Surrogate-model predictions for possibly hypothetical materials (not first-principles results).

According to ML-r2SCAN, Ca2CoSb4Ge2 in I4/mmm has a ν of 0.34.